Formula	Symmetry	Theory	Mean linear thermal expansion at 300 K [ppm/K]
Ga-Al compound Ga15Al	Pm-3m	ML-r2SCAN meta-GGA	25.2